{"formula": "ordered CdTe0.25S0.75", "sg": "P-43m, no. 215", "case": "S interstitial migration, path: the easiest", "xc": "ML-r2SCAN+rVV10 on a learned potential's paths", "migration barrier [eV]": 0.5}
{"formula": "AlAsSi2", "sg": "I-42d, no. 122", "case": "As diffusion via vacancies, path: the easiest", "xc": "ML-HSE06 on a learned potential's paths", "migration barrier [eV]": 2.1}